Surrogate-model predictions

Im-3m Ra(100) on Pm-3m ZrRh3(100) was studied in ML-r2SCAN+rVV10, where its work of separation equals 2.34 J/m².

Pm-3n Mo3Ge(110) on P63/mmc TiSe(10-10) was studied in ML-r2SCAN+rVV10, where its work of separation equals 3.02 J/m².

F-43m GaN(110) on F-43m ScPtSb(110) was studied in ML-r2SCAN+rVV10, where its work of separation equals 2.04 J/m².

the AlN(0001)A (P63mc)/ZrS2(0001) (P-3m1) interface was studied in ML-r2SCAN+rVV10, where its work of separation equals 1.42 J/m².

the AgLaOS(001) (P4/nmm)/WSe2(0001) (P63/mmc) interface was studied in ML-r2SCAN+rVV10, where its work of separation equals 0.75 J/m².

the MgRh2O4(100) (Fd-3m)/Ba2In2O5(100) (Ima2) interface was studied in ML-r2SCAN+rVV10, where its work of separation equals 3.78 J/m².

Within ML-r2SCAN+rVV10, P-421c Pd4S(001) on Pm-3m TmMg(100) is found to have a work of separation of 4.68 J/m².

Within ML-r2SCAN+rVV10, the W(100) (Pm-3n)/Ge(100) (Fd-3m) interface (remark: this method failed a lab check: work of separation) is found to have a work of separation of 3.42 J/m².

Within ML-r2SCAN+rVV10, the AuSn4(010) (Ccce)/AlTaO4(010) (Pbcn) interface (remark: this method failed a lab check: work of separation) is found to have a work of separation of 0.56 J/m².

the TaTe4(100) (P4/mcc)/InSb(100) (F-43m) interface was studied in ML-r2SCAN+rVV10 (remark: this method failed a lab check: work of separation), where its work of separation equals 0.89 J/m².

Within ML-r2SCAN+rVV10, Im-3m Fe(100) on P63/mmc Pt2Si3(10-10) is found to have a work of separation of 3.9 J/m².

the SrH2(001) (Pnma)/Cu3PSe4(010) (Pmn21) interface was studied in ML-r2SCAN+rVV10, where its work of separation equals 1.14 J/m².

Within ML-r2SCAN+rVV10, P6422 TaSi2(10-10) on I-42d AgInTe2(110) (remark: this method failed a lab check: work of separation) is found to have a work of separation of 1.66 J/m².

the Ni3Se2(10-11) (R32)/MoO3(100) (Pnma) interface was studied in ML-r2SCAN+rVV10 (remark: this method failed a lab check: work of separation), where its work of separation equals 0.59 J/m².

Within ML-r2SCAN+rVV10, the Mo2N(100) (I41/amd)/LaCu2(10-10) (P6/mmm) interface is found to have a work of separation of 3.22 J/m².

Within ML-r2SCAN+rVV10, the ScB2(11-20) (P6/mmm)/BeS(100) (F-43m) interface (remark: this method failed a lab check: work of separation) is found to have a work of separation of 1.71 J/m².

Within ML-r2SCAN+rVV10, the Cr5B3(001) (I4/mcm)/NbAs(001) (I41md) interface is found to have a work of separation of 5.21 J/m².

Im-3m Mo(110) on Fm-3m BaSe(100) was studied in ML-r2SCAN+rVV10 (remark: this method failed a lab check: work of separation), where its work of separation equals 1.17 J/m².

the Sc5Si3(0001) (P63/mcm)/K2O(111) (Fm-3m) interface was studied in ML-r2SCAN+rVV10 (remark: this method failed a lab check: work of separation), where its work of separation equals 1.83 J/m².

Within ML-r2SCAN+rVV10, the YGa2(10-11) (P6/mmm)/Pt2Si(101) (I4/mmm) interface is found to have a work of separation of 2.57 J/m².

Within ML-r2SCAN+rVV10, the ZrTe3(001) (P21/m)/BaAgP(10-10) (P63/mmc) interface (remark: this method failed a lab check: work of separation) is found to have a work of separation of 0.58 J/m².

Within ML-r2SCAN+rVV10, the Ca3BiN(110) (Pm-3m)/BAs(110) (F-43m) interface is found to have a work of separation of 0.98 J/m².

the Nb4O5(101) (P42/nmc)/Sn(110) (I41/amd) interface was studied in ML-r2SCAN+rVV10, where its work of separation equals 1.92 J/m².

the OsAl2(001) (I4/mmm)/LiBr(100) (Fm-3m) interface was studied in ML-r2SCAN+rVV10, where its work of separation equals 0.33 J/m².